Compound & Symmetry & Case & Functional & Diffusion energy barrier [eV] \\
\hline
SrSnSe$_3$ & P2$_1$/c & Se diffusing interstitially, path: the easiest & ML-r2SCAN+rVV10 on a learned potential's paths & 0.47 \\
GaP$_3$N$_6$ & P4$_3$2$_1$2 & Ga vacancy (v$_{\mathrm{Ga}}$) diffusion, ion charge: 2, path: the easiest & ML-HSE06 on a learned potential's paths & 1.95 \\